# ML estimates for possibly hypothetical materials

orthorhombic ZrO(NO3)2 (zirconyl nitrate) (space group Iba2, No. 45)
functional: ML-r²SCAN
optical dielectric constant: 2.7

Sc4Mg3Si2 (space group P2/m)
functional: ML-r²SCAN
orientation-averaged linear expansion coefficient α(300 K): 13 ppm/°C

Hf2Ta2GaBi3P2 (space group P-4m2), (101) surface
functional: ML-RPBE
DFT-RPBE adsorption energy E_ads of S: -1.9 eV

cubic GaN(110) grown on tetragonal CaMoO4(001)
functional: ML-r²SCAN+rVV10 with HSE06 band edges
valence band discontinuity ΔE_v (positive if higher in GaN): 2.1 eV

Ga0.9375Al0.0625As/AlP0.875As0.125 heterojunction grown on GaAs(001)
functional: ML-HSE06 with spin–orbit coupling
remark: this method failed a lab check
conduction band discontinuity ΔE_c (positive if higher in AlAs0.125P0.875): -0.3 eV

amorphous Si52Ba25B23 oxide
functional: ML-r²SCAN
remark: a learned potential made the glass
static relative permittivity: 7.0

monoclinic N2S3O5(111) surface (space group P21/c, No. 14)
functional: an ML model of the study of adsorption in HSE06 (starting from r²SCAN's structures)
energy of adsorption of CO from the Heyd–Scuseria–Ernzerhof (HSE06) functional: -0.3 eV

In0.3125Ga0.6875As/Zn0.625Mg0.375Se on GaAs(001)
functional: ML-HSE06 with spin–orbit coupling
remark: this method failed a lab check
conduction band discontinuity ΔE_c (positive if higher in Zn0.625Mg0.375Se): 0.5 eV

tetragonal AgCd2GaSe4 (space group I-42m, No. 121), Ga antisite on the Cd site (GaCd)
functional: ML-HSE
remark: further charges may be stable
donor level (+/0) above E_v: 1.4 eV

Al3Sc(111)–La2O3(0001) interface
functional: ML-r²SCAN+rVV10 with HSE06 band edges
electron Schottky barrier: 1.5 eV

trigonal CBi2(10-12) surface (space group P-3m1, No. 164)
functional: ML-r²SCAN
surface energy: 0.2 J/m^2

rhombohedral Lu6WO12 (space group R-3, No. 148), Br at the O position (BrO), in the growth that favours it most
functional: ML-r²SCAN with HSE06 band edges
remark: further charges may be stable
defect formation enthalpy with the Fermi energy at midgap: 1.4 eV